Compound  Space group  Theory  Absorptive part of the interband relative permittivity at 1.5 eV
Ba-Rh-Au-In compound Ba2RhAuIn4  Amm2  ML-r2SCAN  19
palladium platinum ruthenium germanide Pd2PtRuGe2  Ibam  ML-r2SCAN  26
lanthanum molybdenum copper phosphide La2Mo3CuP4  P-4m2  ML-r2SCAN  20
Yb3Ru4Hf4  I-43m  ML-r2SCAN  24
manganese copper germanide Mn3Cu2Ge  Cmmm  ML-r2SCAN  23
Pt-Ru-Zn compound PtRuZn4  Immm  ML-r2SCAN  21
niobium manganese aluminum nitride NbMnAlN  R3m  ML-r2SCAN  27
Y-Pt-La compound Y4PtLa3  Pmm2  ML-r2SCAN  25
Y-Hf-Pd compound Y4HfPd5  P4/mmm  ML-r2SCAN  11
HfFe6Ga  P4/mmm  ML-r2SCAN  34
calcium zinc germanide Ca3Zn4Ge4  I-43m  ML-r2SCAN  24
Ag-Hg compound AgHg12  Im-3  ML-r2SCAN  30
ZrSc2CuAs  P4/mmm  ML-r2SCAN  20
CaZrSb2  R-3m  ML-r²SCAN+rVV10  18
MgPd2Ni5  I4/mmm  ML-r2SCAN  29
Hf2Pt9Co  P4/mmm  ML-r2SCAN  32
samarium technetium silicide SmTc2Si2  I4/mmm  ML-r2SCAN  16
niobium platinum sulfide Nb2PtS5  Cmcm  ML-r²SCAN+rVV10  8
ScTi2WN  P4/mmm  ML-r2SCAN  25
Ca-Rh compound Ca2Rh  Fm-3m  ML-r2SCAN  19
yttrium scandium rhodium carbide Y3Sc4RhC6  P-31m  ML-r2SCAN  14
Zr-V-Rh-Zn compound ZrVRh4Zn2  P4/mmm  ML-r2SCAN  27
AgHf2CuAu2Zn3  Amm2  ML-r2SCAN  28
B6GeLa5Ni3Pd4  I-4m2  ML-r2SCAN  20
Mg-In-Ga compound MgIn3Ga3  R-3  ML-r2SCAN  40
lanthanum nickel silicide La5Ni2Si  I4/mcm  ML-r2SCAN  28
Sc-In-Ni-Ir compound ScInNiIr  F-43m  ML-r2SCAN  15
Ca-Ag-Zn compound CaAg10Zn2  R32  ML-r2SCAN  16
Ag12La5Sc10SrZr2  Cmce  ML-r2SCAN  20
lithium titanium nickel nitride Li3Ti4Ni2N5  I4cm  ML-r2SCAN  13
aluminum vanadium nickel phosphide AlV3Ni11P6  I4/mmm  ML-r2SCAN  29
Al-Mn-In compound AlMnIn2  Fm-3m  ML-r2SCAN  34